Properties predicted by machine learning for known or invented materials (not simulated directly).

With ML-r2SCAN, we obtain for Ce₂Mg₄ScCu₆ (R3̄m) a R at λ = 450 nm of 48.3 %.
Calculations on Sr₂Ag₄HgGe₃ (P4̄m2) with ML-r2SCAN yield a R at λ = 450 nm of 40.9 %.
With ML-r2SCAN, we obtain for Ba3LaCuAs4 (P4/mmm) a R at λ = 450 nm of 31.0 %.
With ML-r2SCAN+rVV10, we obtain for La8In3SnSe5S4 (P1) a R at λ = 450 nm of 28.2 %.
Calculations on Ba₂Cu₇In (P4̄m2) with ML-r2SCAN yield a R at λ = 450 nm of 49.5 %.
With ML-r2SCAN, we obtain for Pt12AuIn3 (P4/mmm) a R at λ = 450 nm of 60.5 %.
With ML-r2SCAN, we obtain for Ba₂RhAuZn₆ (Fm3̄m) a R at λ = 450 nm of 49.4 %.
Calculations on NbRh₂Ir (P4/mmm) with ML-r2SCAN yield a R at λ = 450 nm of 67.9 %.
With ML-r2SCAN, we obtain for ScZr₅Zn₄ (P4/mmm) a R at λ = 450 nm of 53.7 %.
With ML-r2SCAN, we obtain for SrMg₆Si₂ (P4/mmm) a R at λ = 450 nm of 67.2 %.
Calculations on MnBe₂Ag (P4/mmm) with ML-r2SCAN yield a R at λ = 450 nm of 49.0 %.
Calculations on Mg4Co3Pd (I4/mmm) with ML-r2SCAN yield a R at λ = 450 nm of 57.0 %.
With ML-r2SCAN, we obtain for Sc₆PtSi₂ (P4̄m2) a R at λ = 450 nm of 43.3 %.
With ML-r2SCAN, we obtain for Zr₃RhCa₃ (R3̄) a R at λ = 450 nm of 50.0 %.
With ML-r2SCAN, we obtain for CeNiSn (Cmcm) a R at λ = 450 nm of 45.0 %.
Calculations on VNi₃Pd₂ (Cmmm) with ML-r2SCAN yield a R at λ = 450 nm of 70.9 %.
With ML-r2SCAN, we obtain for Ca₂PtNiAl₄ (Amm2) a R at λ = 450 nm of 47.1 %.
Calculations on Pt₅Ag₂Ga₅ (C2/m) with ML-r2SCAN yield a R at λ = 450 nm of 48.9 %.
With ML-r2SCAN+rVV10, we obtain for RbYbY₉Te₃Se₈ (P3m1) a R at λ = 450 nm of 12.5 %.
With ML-r2SCAN, we obtain for TiV₁₁B₈C₄ (Cmmm) a R at λ = 450 nm of 51.5 %.
Calculations on In3Ag3Sn10Te8P9 (I-4m2) with ML-r2SCAN+rVV10 yield a R at λ = 450 nm of 44.4 %.
With ML-r2SCAN+rVV10, we obtain for BaAg₂GaSe₄ (I4̄2m) a R at λ = 450 nm of 23.9 %.
With ML-r2SCAN, we obtain for TiCuFe₂ (P4/mmm) a R at λ = 450 nm of 56.3 %.
Calculations on YSc2AuAl3Ge2 (Amm2) with ML-r2SCAN yield a R at λ = 450 nm of 52.0 %.